The numbers that follow are not calculations or measurements: all are machine-learned estimates of what the specified method would give. Some random noise has been added.

What does ML-estimated DFT (r2SCAN) give for the interface segregation energy (lowest-energy interface site minus semiconductor bulk site) of one Sc atom in an interstitial position at the interface of Ge (100) with an overlayer of Lu₃Si₅ (AlB2 type with ordered vacancies) (remark: an idealized interface)? -2.7 eV.
The ML-estimated DFT (r2SCAN) functional places the bulk-to-interface segregation energy for an interstitial W atom at the interface that Si (110) forms with EuSi₂ (ThSi2 type) (remark: an idealized interface) at about -2.5 eV.
With the ML-estimated DFT (r2SCAN) functional, the best-site segregation energy (interface minus semiconductor interior) for Hf at an interstitial site at the junction of Y₂Au and SiGe (100) (remark: an idealized interface) works out to about -2.47 eV.
The ML-estimated DFT (r2SCAN) number for the interface segregation energy (referenced to the dopant inside the semiconductor, negative if the best interface site attracts it) of the TiAl₃/Si (100) heterointerface hosting Al on the Si sublattice (remark: an idealized interface) is -1.37 eV.
In ML-estimated DFT (r2SCAN), the interfacial segregation energy associated with a substitutional As atom at the plane of contact between Ga₂O₃ and Si (100) (remark: an idealized interface; a learned potential made the glass) is -0.9 eV.
